Neural-network predictions (not first-principles results).

When the RbHoSe$_{2}$ (0001) [R$\bar{3}$m]/CuSe$_{2}$ (101) [Pnnm] interface is calculated with ML-r2SCAN+rVV10 (remark: this method failed a lab check), the work of separation is 0.45 J/m². When the La$_{2}$GeI$_{2}$ (0001) [R$\bar{3}$m]/Bi$_{2}$Te$_{2}$Se (0001) [R$\bar{3}$m] interface is calculated with ML-r2SCAN+rVV10 (remark: this method failed a lab check), the work of separation is 0.20 J/m². We ran ML-r2SCAN+rVV10 on the Sr (10$\bar{1}$1) [P6$_{3}$/mmc]/DyH$_{2}$ (111) [Fm$\bar{3}$m] interface (remark: this method failed a lab check) and found that its work of separation is 0.88 J/m². When the Nb$_{2}$GaC (10$\bar{1}$0) [P6$_{3}$/mmc]/MgTe (110) [F$\bar{4}$3m] interface is calculated with ML-r2SCAN+rVV10 (remark: this method failed a lab check), the work of separation is 0.72 J/m². We ran ML-r2SCAN+rVV10 on the Li$_{2}$PdO$_{2}$ (001) [Immm]/Ag$_{3}$AsS$_{4}$ (110) [Pmn2$_{1}$] interface (remark: this method failed a lab check) and found that its work of separation is 0.50 J/m². When R-3m Sb2Te3(0001) on P63/mmc SrAgP(0001) is calculated with ML-r2SCAN+rVV10 (remark: this method failed a lab check), the work of separation is 0.74 J/m². When the Ag (111) [Fm$\bar{3}$m]/AgScSe$_{2}$ (0001) [P$\bar{3}$m1] interface is calculated with ML-r2SCAN+rVV10 (remark: this method failed a lab check), the work of separation is 1.15 J/m². We ran ML-r2SCAN+rVV10 on P6/mmm YbSi2(11-20) on Fm-3m CaF2(110) (remark: this method failed a lab check) and found that its work of separation is 0.80 J/m². When P63/mmc Al5C3N(0001) on Fm-3m Na2Se(110), fit 3 is calculated with ML-r2SCAN+rVV10 (remark: this method failed a lab check), the work of separation is 0.42 J/m². When the CaZnF$_{4}$ (112) [I4$_{1}$/a]/CaMg$_{2}$N$_{2}$ (0001) [P$\bar{3}$m1] interface is calculated with ML-r2SCAN+rVV10 (remark: this method failed a lab check), the work of separation is 1.25 J/m². When the YMg (110) [Pm$\bar{3}$m]/Cu$_{2}$ZnSnS$_{4}$ (100) [I$\bar{4}$] interface is calculated with ML-r2SCAN+rVV10 (remark: this method failed a lab check), the work of separation is 2.83 J/m². When the GaN (11$\bar{2}$0) [P6$_{3}$mc]/ZnS (110) [F$\bar{4}$3m] interface is calculated with ML-r2SCAN+rVV10 (remark: this method failed a lab check), the work of separation is 0.81 J/m². When the Ag$_{2}$GeO$_{3}$ (001) [P2$_{1}$2$_{1}$2$_{1}$]/MgB$_{9}$N (0001) [R$\bar{3}$m] interface is calculated with ML-r2SCAN+rVV10 (remark: this method failed a lab check), the work of separation is 3.08 J/m². When the Rh$_{2}$P (100) [Fm$\bar{3}$m]/CoAsS (010) [Pca2$_{1}$] interface is calculated with ML-r2SCAN+rVV10 (remark: this method failed a lab check), the work of separation is 2.79 J/m². We ran ML-r2SCAN+rVV10 on the LiBr (100) [Fm$\bar{3}$m]/ZnSnAs$_{2}$ (100) [I$\bar{4}$2d] interface, coincidence cell 2 (remark: this method failed a lab check) and found that its work of separation is 0.27 J/m². When the SmSI (0001) [R$\bar{3}$m]/BN (0001) [P6$_{3}$/mmc] interface is calculated with ML-r2SCAN+rVV10 (remark: this method failed a lab check), the work of separation is 0.24 J/m².